# Approximate values from a learned model for materials that may not exist (not simulated directly)

With ML-r²SCAN, we obtain for Sr2AuZn2P3 (P63/mmc) a hole Fröhlich coupling constant of 0.5.